Estimated by a model fitted to DFT

We ran surrogate HSE06 on Sc on the Ga site paired with a Mn_i interstitial in crystalline InGaZnO4, with Ga and Zn ordered in rows (remark: shallow levels aren't counted) and found that its location of ε(+4/+3) above the valence band edge is 0.4 eV.

When interstitial bromine diffusion in La2O3 [P-3m1] (hexagonal, charge +3) is calculated with estimated r2SCAN, the migration enthalpy is 1.62 eV.

We ran surrogate HSE06 on the nearest-neighbour pair of Sc on the In sublattice and Sr on the In sublattice in zinc-blende InP [F-43m] and found that its binding energy with the Fermi level at mid-gap is 0.03 eV.

When a single Mn atom replacing Al and the Cl interstitial side by side in wurtzite AlN is calculated with ML-HSE06 (remark: shallow levels aren't counted), the thermodynamic +2/+1 level above the valence band is 0.5 eV.